Calculated results with some random noise added

## α-quartz SiO2 (P3221), B_Si substitution paired with substitutional germanium on the silicon sublattice
approximate HSE06 results
position of the 0/-1 level above the VBM: 1.78 eV